Estimates from a network trained on simulations for possibly hypothetical materials (not first-principles results)

| crystal | symmetry | method | remark | result |
|---|---|---|---|---|
| Ti alloyed with Au (T = 550 K) | - | ML-DFT (r2SCAN) | - | Gibbs free energy of grain boundary segregation -0.34 eV |
| orthorhombic scandium gallium silicide ScGa₄Si (011) | Pmma | an ML model of the study of adsorption in HSE06 (starting from r2SCAN's structures) | - | Ead of H using HSE06 -0.10 eV |
| TiTlAgO3 | P1 | ML-DFT (r2SCAN) | - | hole effective mass mp* 1.62 m₀ |
| La₂O₃(0001) (P3̄m1) covered by Ta₄AlC₃(0001) (P6₃/mmc) | - | ML-r2SCAN+rVV10 | this method failed a lab check | work of separation per unit area 1.79 J m⁻² |